A fitted model's guesses for real and hypothetical materials:

At the ML-r2SCAN level, Ga4Fe2O9 (100) (P2/m) shows a valence band maximum below the vacuum level of 6.39 eV.
At the ML-r2SCAN level, the (0001) surface of Na6NpO6 (R-3) shows a valence band maximum below the vacuum level of 2.73 eV.
At the ML-r2SCAN level, Sr5Sb2O2 (100) (Ima2) shows a valence band maximum below the vacuum level of 2.22 eV.
According to ML-r2SCAN, BaSO4 (100) (I41/amd) has a valence band maximum below the vacuum level of 7.01 eV.
At the ML-r²SCAN+rVV10 level, Cs2SnAs2 (010) (Ibam) shows a valence band maximum below the vacuum level of 2.64 eV.
According to ML-r²SCAN+rVV10, RbKAl2Br8 (01-12) (R-3) has a valence band maximum below the vacuum level of 7.39 eV.
At the ML-r2SCAN level, CsY2CuSe4 (130) (Cmcm) shows a valence band maximum below the vacuum level of 4.28 eV.
According to ML-r²SCAN+rVV10, ZnAl(HAsO4)(AsO4)·2H2O (100) (P21) has a valence band maximum below the vacuum level of 7.78 eV.
According to ML-r2SCAN, ZnCdBiSBr5 (110) (P-43n) has a valence band maximum below the vacuum level of 6.87 eV.
According to ML-r²SCAN+rVV10, LuAl3Te6 (11-24) (P-31c) has a valence band maximum below the vacuum level of 5.75 eV.
According to ML-r2SCAN, BiAuOSe (001) (P21) has a valence band maximum below the vacuum level of 5.44 eV.
At the ML-r2SCAN level, Bi2O3 (001) (Pccn) shows a valence band maximum below the vacuum level of 5.38 eV.
At the ML-r²SCAN+rVV10 level, the (130) surface of Sr5OS4 (I4) shows a valence band maximum below the vacuum level of 4.37 eV.
According to ML-r2SCAN, the (110) surface of Pb2Lu2O7 (Fd-3m) has a valence band maximum below the vacuum level of 5.68 eV.
According to ML-r2SCAN, InTeO3 (0001) (P-31m) has a valence band maximum below the vacuum level of 5.06 eV.
According to ML-r2SCAN, the (001) surface of MgZn2O3 (Imm2) has a valence band maximum below the vacuum level of 6.12 eV.
At the ML-r2SCAN level, C6H9N7O3 (010) (P-1) shows a valence band maximum below the vacuum level of 6.03 eV.
At the ML-r2SCAN level, BaSrRuSbO6 (10-10) (P63/mmc) shows a valence band maximum below the vacuum level of 3.48 eV.
According to ML-r2SCAN, MnCdZn2Se4 (102) (I-42m) has a valence band maximum below the vacuum level of 5.81 eV.
According to ML-r2SCAN, S3Br4O3F2 (120) (Pca21) has a valence band maximum below the vacuum level of 6.94 eV.
According to ML-r2SCAN, Cd3UO6 (100) (P21/c) has a valence band maximum below the vacuum level of 6.23 eV.
At the ML-r2SCAN level, the (10-11) surface of YPoF (R-3m) shows a valence band maximum below the vacuum level of 4.77 eV.
At the ML-r²SCAN+U level, MgCu3O4 (211) (Pm-3n) shows a valence band maximum below the vacuum level of 5.59 eV.
According to ML-r2SCAN, CsIn(HPO4)2 (10-1) (P-1) has a valence band maximum below the vacuum level of 6.72 eV.